{"formula": "TlBe2BSe4", "sg": "Pmn2_1", "xc": "ML-DFT-r2SCAN", "remark": "without LO-TO splitting", "ω_max(Γ) [cm^-1]": 668}
{"formula": "CoNi3Pd3Rh", "sg": "R-3m", "xc": "ML-DFT-r2SCAN", "remark": "without LO-TO splitting", "ω_max(Γ) [cm^-1]": 267}
{"formula": "Hf(CN2)Cl2", "sg": "Cmmm", "xc": "ML-DFT-r2SCAN", "remark": "without LO-TO splitting", "ω_max(Γ) [cm^-1]": 2255}
{"formula": "Li2Ba6Sn16S39", "sg": "C2/m", "xc": "ML-r2SCANh", "remark": "without LO-TO splitting", "ω_max(Γ) [cm^-1]": 383}
{"formula": "C13H18O2S5", "sg": "C2/c", "xc": "ML-DFT-r2SCAN", "remark": "without LO-TO splitting", "ω_max(Γ) [cm^-1]": 3160}
{"formula": "Zr5Se8", "sg": "Cm", "xc": "ML-r2SCAN+rVV10", "remark": "without LO-TO splitting", "ω_max(Γ) [cm^-1]": 270}
{"formula": "Sc2S3", "sg": "R-3m", "xc": "ML-r2SCAN+rVV10", "remark": "without LO-TO splitting", "ω_max(Γ) [cm^-1]": 362}
{"formula": "C6H6CdCl2N4", "sg": "P2_1/c", "xc": "ML-r2SCAN+rVV10", "remark": "without LO-TO splitting", "ω_max(Γ) [cm^-1]": 3369}